Estimates for ideal, clean interfaces

Compound	Method	Remark	W_sep [J m⁻²]
Ce(111) in contact with WO3(001)	estimated r2SCAN+rVV10	this method failed a lab check: a work of adhesion's change between two substrates	3.08
MoO3(100) covered by CaSe(100)	estimated r2SCAN+rVV10	-	0.4
Re(0001) in contact with Al-terminated Ta2AlC(0001)	estimated r2SCAN+rVV10	this method has passed no lab check, and failed one on pairs that react	4.29
ZnGeN2(010) covered by YB12(100)	estimated r2SCAN+rVV10	this method failed a lab check: work of separation	3.52